Machine-learning estimates for materials that may not exist (not calculations).

Calculations on interstitial O in NiEu2O4 (space group P42/mbc) (in the growth that favours it most) with ML-r2SCAN with HSE06 band edges (remark: further charges may be stable) yield a formation energy with the Fermi level at midgap of 1.47 eV.